Neither calculated nor measured, every value below is a machine-learned model's estimate of what the named method would find. Some random noise has been added.

Our surrogate HSE06 estimate of the stepwise interstitial binding energy for the Cl interstitial trapped by a vacancy decorated with four S on adjacent substitutional sites in germanium (remark: all defects neutral) is 2.67 eV.
System: TiN(001) bonded to N-ended tungsten carbide-type TaN(10-12) with 8.2e14 H atoms per square centimetre in between (remark: not checked against measurements); functional: surrogate r2SCAN; work of adhesion (energy per area to part the interface into relaxed surfaces, leaving the impurity where the energy is lower): 0.72 J/m2.
In surrogate HSE06, the pair dissociation energy (energy needed to split the neutral pair into isolated neutral defects) associated with a pair of adjacent defects in zircon, ZrSiO4 comprising Ca on the Zr sublattice and substitutional Ru on the Si site is 2.4 eV.
The entry for the nearest-neighbour configuration of a single Ag atom replacing Si and interstitial Nb in orthorhombic Si2N2O (remark: all defects neutral) records the surrogate HSE06 binding energy as about 9.1 eV.
Within surrogate HSE06, the neutral binding energy (referenced to the two isolated neutral defects, positive if pairing is favoured) for the Ta_i defect paired with substitutional La on the Si site at nearest-neighbour distance in 3C-SiC comes to 2.17 eV.
Going by surrogate r2SCAN, the segregation energy (energy change on moving the dopant from inside the semiconductor to its most stable interface site) for a single Zn interstitial where ScGe (CrB type) meets SiGe(001) (remark: an idealized interface) should be -0.66 eV.
Surrogate r2SCAN puts the best-site segregation energy (interface minus semiconductor interior) for the ScSb (relaxed from COD 1527139)/Si(001) interface with one P atom in place of a host Si atom (remark: an idealized interface) at about -1.13 eV.
The short answer is that the surrogate HSE06 pairwise binding energy for Br at a site normally held by O in the first coordination shell of a single Li atom replacing Hf in polar orthorhombic HfO2 (remark: all defects neutral) is about 7.4 eV.
